README: all listed values are machine-learned estimates of what the stated method would give and should not be cited as calculations or measurements. Some random noise has been added.

For a substitutional Te atom located at the Si(001)/amorphous Ga0.7La0.3O1.5 boundary (remark: an idealized interface; a learned potential made the glass), the segregation energy (negative when the best interface site is more stable than a site inside the semiconductor) expected from ML-estimated r2SCAN is about -0.8 eV.
The ML-estimated HSE06 number for the interstitial detachment energy (cost of moving the added interstitial far from the cluster, all species neutral) of the defect in germanium made by adding the Zr interstitial to the dopant-decorated vacancy PV is about 3.3 eV.
For an extra C atom between lattice sites added to a single C3V defect in Ge (Fd-3m), we find the ML-estimated HSE06 neutral-interstitial binding energy to be 4.85 eV.
ML-estimated HSE06 | Li at an interstitial site with one Na atom in place of a host Ge atom as its nearest neighbour in germanium | pair stabilization energy (energy saved by combining two neutral defects into a neutral complex) | 1.6 eV
In the ML-estimated r2SCAN description of Rh(001) bonded to HfO2(-111) (baddeleyite structure) with 9.2e14 atoms/cm² of Cl in between (remark: not checked against measurements), the interfacial work of separation (both surfaces relaxed, impurity retained by the one that binds it more strongly) is about 0.32 J/m².
Going by ML-estimated r2SCAN+rVV10, the film-substrate work of separation (including relaxation, with the impurity remaining on the surface where it is more stable) for CuPd(110) deposited over 1.1e15 atoms/cm² of F on Hf-ended SrHfO3(101) (orthorhombic perovskite structure) (remark: this method failed a lab check: a work of adhesion's change between two substrates) should be about 1.6 J/m2.
